# Values estimated by a neural network for materials that may not exist

Calculations on amorphous Hf-Ti-Ta-O (cation ratio Hf:Ti:Ta = 48:33:19) with ML-r2SCAN+rVV10 (remark: a learned potential made the glass) yield a formation energy of -3.44 eV/atom. Calculations on amorphous C:H (31 at.% H, mass density 2.537 g cm⁻³) with ML-r2SCAN+rVV10 (remark: a learned potential made the glass) yield a formation energy of 0.34 eV/atom. Calculations on amorphous C56Si32H12 at 2.117 g/cm³ with ML-r2SCAN+rVV10 (remark: a learned potential made the glass) yield a formation energy of 0.39 eV/atom. Calculations on amorphous La42.3Ba3.2O30.6N24 with ML-r2SCAN+rVV10 (remark: a learned potential made the glass) yield a formation energy of -2.50 eV/atom. With ML-r2SCAN+rVV10, we obtain for amorphous Al-Zr-Hf-O (cation ratio Al:Zr:Hf = 36:35:29) (remark: a learned potential made the glass) a formation energy of -3.54 eV/atom. With ML-r²SCAN, we obtain for amorphous titanium-nickel (59 at.% Ti and 41 at.% Ni) (remark: a learned potential made the glass) a formation energy of -0.23 eV/atom. Calculations on amorphous lanthanum-iron-nickel-titanium (42 at.% La, 26 at.% Fe, 22 at.% Ni and 10 at.% Ti) with ML-r²SCAN (remark: a learned potential made the glass) yield a formation energy of 0.01 eV/atom. Calculations on amorphous Bi47P34Al12Si7 oxide with ML-r2SCAN+rVV10 (remark: a learned potential made the glass) yield a formation energy of -2.11 eV/atom. With ML-r²SCAN, we obtain for amorphous Ni48Mo21B22Si9 (remark: a learned potential made the glass) a formation energy of -0.14 eV/atom. With ML-r2SCAN+rVV10, we obtain for amorphous Si40Ge30B16Al14 oxide (remark: a learned potential made the glass) a formation energy of -2.52 eV/atom. With ML-r²SCAN, we obtain for amorphous hafnium-boron (67 at.% Hf and 33 at.% B) (remark: a learned potential made the glass) a formation energy of -0.27 eV/atom. With ML-r2SCAN+rVV10, we obtain for amorphous Si37.4Nb2.8O15.5N44.2 (remark: a learned potential made the glass) a formation energy of -1.50 eV/atom. Calculations on amorphous tin-germanium-arsenic-selenium (4 at.% Sn, 28 at.% Ge, 27 at.% As and 41 at.% Se) with ML-r2SCAN+rVV10 (remark: a learned potential made the glass) yield a formation energy of -0.08 eV/atom. With ML-r2SCAN+rVV10, we obtain for amorphous Sc/Zr-doped La2O3 (15 cation % Sc and 7 cation % Zr) (remark: a learned potential made the glass) a formation energy of -3.70 eV/atom. Calculations on amorphous H20Zr34Si46 at 1.929 g/cm³ with ML-r2SCAN+rVV10 (remark: a learned potential made the glass) yield a formation energy of -0.36 eV/atom. Calculations on amorphous Si73Zr15Ta12 oxide with ML-r2SCAN+rVV10 (remark: a learned potential made the glass) yield a formation energy of -3.05 eV/atom. Calculations on amorphous Hf89Ba11 oxynitride with 50% N with ML-r2SCAN+rVV10 (remark: a learned potential made the glass) yield a formation energy of -2.67 eV/atom. With ML-r2SCAN+rVV10, we obtain for amorphous silver-tellurium-sulfur (29 at.% Ag, 19 at.% Te and 52 at.% S) (remark: a learned potential made the glass) a formation energy of 0.04 eV/atom. With ML-r2SCAN+rVV10, we obtain for amorphous Ge/In-doped SnO2 (8 cation % Ge and 7 cation % In) (remark: a learned potential made the glass) a formation energy of -1.73 eV/atom. With ML-r2SCAN+rVV10, we obtain for amorphous Hf39Ta25Al19Y17 oxide (remark: a learned potential made the glass) a formation energy of -3.49 eV/atom. Calculations on amorphous Al-Zr-Hf-O (cation ratio Al:Zr:Hf = 52:29:19) with ML-r2SCAN+rVV10 (remark: a learned potential made the glass) yield a formation energy of -3.47 eV/atom. With ML-r2SCAN+rVV10, we obtain for amorphous Ga-Sn-Si-Pb-O (cation ratio Ga:Sn:Si:Pb = 34:31:27:8) (remark: a learned potential made the glass) a formation energy of -2.15 eV/atom. Calculations on amorphous Si13In31Te32S24 with ML-r2SCAN+rVV10 (remark: a learned potential made the glass) yield a formation energy of -0.36 eV/atom. Calculations on amorphous Ta-Sc-O (cation ratio Ta:Sc = 64:36) with ML-r2SCAN+rVV10 (remark: a learned potential made the glass) yield a formation energy of -3.29 eV/atom.